Surrogate-model predictions

Task: estimate the estimated DFT-HSE06 result for C at an interstitial site neighboring Cu at an interstitial site (C_i–Cu_i) in m-hafnium oxide (remark: shallow levels aren't counted).
Answer: ε(+5/+3) − E_v 2.6 eV

Task: estimate the ML-DFT-HSE06 result for a Li-on-Al substitution neighboring a Sn-on-Al substitution (LiAl–SnAl) in corundum (alumina) (remark: shallow levels aren't counted).
Answer: ε(-1/-3) − E_v 6.71 eV

Task: estimate the ML-estimated DFT-HSE06 result for F on N's site next to interstitial Ga in wurtzite GaN (P63mc) (remark: shallow levels aren't counted).
Answer: ε(+1/0) − E_v 3.02 eV

Task: estimate the ML-DFT-HSE06 result for a Sr-on-La substitution neighboring Cr at an interstitial site (Sr_La–Cr_i) in A-type lanthanum oxide (remark: shallow levels aren't counted).
Answer: ε(-2/-3) − E_v 5.25 eV

Task: estimate the surrogate DFT-HSE06 result for a W-on-Ga substitution neighboring K at an interstitial site (W_Ga–K_i) in beta-gallium oxide (remark: shallow levels aren't counted).
Answer: ε(+3/+2) − E_v 2.04 eV

Task: estimate the estimated DFT-HSE06 result for a P-on-Zr substitution neighboring a Sc-on-Hf substitution (PZr–ScHf) in ordered Hf0.5Zr0.5O2 (Pc, no. 7) (an ordered alloy) (remark: shallow levels aren't counted).
Answer: ε(+2/+1) − E_v 0.41 eV

Task: estimate the ML-predicted DFT-HSE06 result for a Ca-on-Zr substitution neighboring an In-on-Zr substitution (CaZr–InZr) in monoclinic zirconia (remark: shallow levels aren't counted).
Answer: ε(-1/-3) − E_v 1.67 eV

Task: estimate the ML-DFT-HSE06 result for a Zn-on-C substitution neighboring the C self-interstitial (Zn_C–C_i) in 4H-silicon carbide (remark: shallow levels aren't counted).
Answer: ε(+2/+1) − E_v 1.04 eV

Task: estimate the estimated DFT-HSE06 result for substitutional Be neighboring substitutional La (BeC–LaC) in carbon (Fd-3m, no. 227) (remark: shallow levels aren't counted).
Answer: ε(+2/+1) − E_v 0.38 eV

Q: What does ML-DFT-HSE06 give for a Cd-on-Si substitution neighboring an O monovacancy (CdSi–VO) in low quartz (silica) (remark: shallow levels aren't counted)?
A: The ε(-1/-2) − E_v is 5.13 eV.

Task: estimate the estimated DFT-HSE06 result for a Hf-on-Zn substitution neighboring H at an interstitial site (Hf_Zn–H_i) in zinc-blende ZnS (remark: shallow levels aren't counted).
Answer: ε(+1/0) − E_v 3.06 eV

Q: What does ML-DFT-HSE06 give for O on Y's site next to interstitial Be in cubic Y2O3 (Ia-3) (remark: shallow levels aren't counted)?
A: The ε(+1/0) − E_v is 3.22 eV.

Q: What does estimated DFT-HSE06 give for interstitial K next to interstitial vanadium (V, which isn't a vacancy) in Si2N2O (Cmc21) (remark: shallow levels aren't counted)?
A: The ε(+1/0) − E_v is 4.2 eV.

Task: estimate the ML-DFT-HSE06 result for As on N's site next to Zr on Al's site in wurtzite AlN (P63mc) (remark: shallow levels aren't counted).
Answer: ε(+2/+1) − E_v 0.74 eV